{"formula": "titanium containing dissolved selenium at 550 kelvin", "xc": "ML-DFT (r2SCAN)", "GB segregation free energy [eV]": -0.59}
{"formula": "Zn in Rh at 700 K", "xc": "ML-DFT (r2SCAN)", "GB segregation free energy [eV]": -0.24}
{"formula": "tantalum containing dissolved chlorine at 850 kelvin", "xc": "ML-DFT (r2SCAN)", "GB segregation free energy [eV]": -1.90}
{"formula": "aluminum containing dissolved oxygen at 900 kelvin", "xc": "ML-DFT (r2SCAN)", "GB segregation free energy [eV]": -0.29}
{"formula": "molybdenum containing dissolved oxygen at 600 kelvin", "xc": "ML-DFT (r2SCAN)", "GB segregation free energy [eV]": -2.68}
{"formula": "titanium containing dissolved bromine at 500 kelvin", "xc": "ML-DFT (r2SCAN)", "GB segregation free energy [eV]": -0.55}
{"formula": "tungsten containing dissolved bismuth at 750 kelvin", "xc": "ML-DFT (r2SCAN)", "GB segregation free energy [eV]": -2.32}
{"formula": "nickel containing dissolved yttrium at 700 kelvin", "xc": "ML-DFT (r2SCAN)", "GB segregation free energy [eV]": -1.68}